Learned estimates of DFT results (not first-principles results).

Within ML-DFT-r2SCAN, a pair of Al_Fe and Fe_Al antisite defects in FeAl7 intermetallic (space group Fm-3m, No. 225) (charge: 0) is found to have a total energy change on exchanging the positions of two nearby atoms of 0.56 eV. The (010) surface of La2GeSi (space group Amm2) was studied in ML-DFT-r2SCAN, where its electron work function equals 2.30 eV. the (0001) AcGeMoO6 surface (space group P312, No. 149) was studied in ML-r²SCAN+U, where its ionisation energy equals 3.10 eV. Within ML-r²SCAN+rVV10, the (10-2) surface of Rb3GaF6 (space group P-1) is found to have a surface formation energy of 0.38 J m⁻². Li2MnIn(P2O7)2 (space group P1, No. 1) was studied in ML-DFT-HSE06, where its predicted electronic band gap equals 3.17 eV. Mg2RuPt2O8 (space group C2) was studied in ML-DFT-r2SCAN, where its εs equals 12.5. the cubic ZnSe(110)/Ac2GeO5(010) (P2_1/c) heterojunction was studied in ML-r²SCAN+rVV10 with HSE06 band edges, where its valence band discontinuity ΔEv (positive if higher in ZnSe) equals 1.94 eV. Within ML-DFT-r2SCAN, a pair of Be_Ti and Ti_Be antisite defects in Ti5Be3N (titanium beryllium nitride) (space group P6_3/mcm, No. 193) (charge: 0) is found to have a total energy change on exchanging the positions of two nearby atoms of 2.02 eV. Within ML-r²SCAN+rVV10, RbKHfSe3 (rubidium potassium hafnium selenide) (space group C2/c, No. 15) is found to have an effective mass (holes) of 1.01 m_e. Ba2NaLiB6O12 (space group C222_1, No. 20) was studied in ML-DFT-r2SCAN, where its enthalpy of formation equals -2.78 eV/atom. A Pt interstitial (Pt_i) in pyrochlore cadmium pyrotantalate was studied in an ML model of the study of a defect (r²SCAN, against HSE06's band edges) (remark: further charges may be stable), where its mid-gap defect formation energy in the most favourable chemical-potential limit equals 1.72 eV. The (10-2) facet of Mg7CdZn16S24 (magnesium cadmium zinc sulfide) (space group Pm, No. 6) was studied in ML-DFT-r2SCAN, where its ionisation energy equals 6.45 eV. Ge2Te2S (space group Cmc2_1, No. 36) was studied in ML-r²SCAN+rVV10, where its plasma energy ħω_p equals 3.28 eV. Sr4TiBe3O9 (space group P-42c) was studied in ML-DFT-r2SCAN, where its high-frequency dielectric constant equals 3.39. Within ML-DFT-HSE06, N incorporated on the Se sublattice (N_Se) in Cu2HgSiTe2Se2 (space group C2, No. 5) (remark: further charges may be stable) is found to have a (0/-1) charge transition level above the VBM of 0.03 eV. Within ML-DFT-r2SCAN, Re3W/ZrO2 (remark: a learned potential made the glass) is found to have an unrelaxed interfacial separation energy per unit area of 3.00 J m⁻². the Si1−xGex (x = 0.28125)/Si1−xSnx (x = 0.09375) heterojunction on a (001) Si0.375Ge0.625 substrate was studied in ML-HSE06+SOC (remark: this method failed a lab check), where its valence band discontinuity ΔEv (positive if higher in Si0.71875Ge0.28125) equals 0.03 eV. Within ML-r²SCAN+rVV10, the (20-1) facet of TlIn3S5 (thallium indium sulfide) (space group C2/m, No. 12) is found to have a surface formation energy of 0.41 J m⁻². NbFTeSe (space group R3m, No. 160) was studied in ML-r²SCAN+rVV10, where its effective mass (holes) equals 1.16 m_e. Ag2MgSiS4 (space group I-4, No. 82) was studied in ML-DFT-r2SCAN, where its bulk modulus equals 64 GPa. the (111) C12H8N4S surface (space group C2/c, No. 15) was studied in ML-r²SCAN+rVV10, where its surface formation energy equals 0.14 J m⁻². melt-quenched amorphous La0.47Al0.35Ta0.18O1.68 was studied in ML-r²SCAN+rVV10 (remark: a learned potential made the glass), where its Young's modulus equals 94 GPa. Within ML-r²SCAN+rVV10, the (33-1) AgInTeSe surface (space group Cc, No. 9) (from the bulk band edges) is found to have an ionisation energy of 5.34 eV. P6/mmm FeSn(10-10) on Pnma CaZrO3(010) was studied in ML-r²SCAN+rVV10 with HSE06 band edges (remark: this method failed a lab check), where its φBn equals 2.03 eV. a ZrSi/α-Ga2O3(0001) stack was studied in ML-DFT-r2SCAN, where its interfacial energy γ equals -2.80 J m⁻². amorphous Sb22Si11As13Te25Se29 was studied in an ML model of a learned potential, where its mass density equals 4.79 g/cc. Fe2CoCu (space group Fm-3m) was studied in ML-DFT-r2SCAN, where its bulk modulus equals 179 GPa. The (110) facet of Co2ZrGa intermetallic (space group Fm-3m, No. 225) was studied in ML-DFT-r2SCAN, where its surface formation energy equals 2.04 J m⁻². Within ML-DFT-HSE06, La incorporated on the Ba sublattice (La_Ba) in BaMgSiSe4 (space group P2_1/m, No. 11) (remark: further charges may be stable) is found to have a (+1/0) charge transition level above the VBM of 2.50 eV. Within ML-r²SCAN+rVV10 with HSE06 band edges, the Ag(111)/monolayer MoSi2N4 junction (remark: this method failed a lab check) is found to have a φBn of 0.12 eV. Y2Ti4Si3N3 (space group C2/c) was studied in ML-DFT-r2SCAN, where its plasma energy ħω_p equals 2.67 eV. Within ML-r²SCAN+rVV10 with HSE06 band edges, the NbC(100)/monolayer InSe junction (remark: this method failed a lab check) is found to have a φBn of -0.02 eV.